Machine-learning estimates, not calculations

ML-r2SCAN+rVV10 gives Zn(0001) on VC(110) (rock salt structure) (remark: this method has passed no lab check, and failed one on pairs that react) a work of separation of 2.66 J m-2.

ML-r2SCAN+rVV10 gives cubic BeS (110)/cubic AlAs (110) a work of separation of 0.27 J m-2.

ML-r2SCAN+rVV10 gives chalcopyrite-type CuPN2 (101)/cubic Ge (100) a work of separation of 2.12 J m-2.

ML-r2SCAN+rVV10 gives cubic BaZrO3 (110)/tetragonal CuInSe2 (101) a work of separation of 0.74 J m-2.